According to ML-r²SCAN, monoclinic V₂AlGe (P2₁/m) has an imaginary part of the dielectric constant due to interband transitions at 0.75 eV of 29.6.
According to ML-r²SCAN, In2IrPd2Pt (Imma) has an elastic stiffness constant C44 of 67.4 GPa.